Formula, Space group, Case, Theory, Remark, Result
TlFeO(AsO4), P-1, at 300 kelvin, ML-r²SCAN+U, -, lattice thermal conductivity κl in the absence of isotopic disorder 1.76 W/m-K
bilayer NbO2Br, -, -, ML-r²SCAN+rVV10, this method failed a lab check, interfacial work of separation 0.251 J/m2
SrCaTi4C5, Pm, -, ML-r²SCAN, -, bulk resistivity at room temperature 44.3 μΩ·cm
Li3Mg2Zn4Tc3N12, Pmn2_1, -, ML-HSE06, -, predicted energy gap 2.54 eV
La2Tb7Y7O24, P2_1, -, ML-r²SCAN and HSE06, -, static dielectric constant κ 16.6
CsAgCdCl4, P2_1/m, at 300 kelvin, ML-r²SCAN, -, lattice thermal conductivity κl in the absence of isotopic disorder 0.318 W/m-K
LiMgSb, P-3m1, -, ML-r²SCAN, -, predicted energy gap 1.31 eV
CsAc(WO4)2, P-3, -, ML-r²SCAN, -, CBM effective mass 3.8 m0
CaLaZn2Sb2S8, R3m, -, ML-r²SCAN, -, E_form -1.09 eV/atom
Rb2TiAs2, Fdd2, -, ML-r²SCAN+rVV10, -, hole effective mass 0.90 m0
interface of KSb0.75Nb0.25O3 with SrHf0.5Zr0.5O3 on Sr0.5Ca0.5SnO3(001), -, -, an ML model of a dielectric-dependent hybrid with spin–orbit coupling, this method failed a lab check, conduction band discontinuity ΔEc (positive if higher in the second layer) 3.25 eV
HfSeS, P2_1/m, -, ML-r²SCAN+rVV10, without LO-TO splitting, maximum zone-center phonon frequency (no LO-TO splitting) 301 cm-1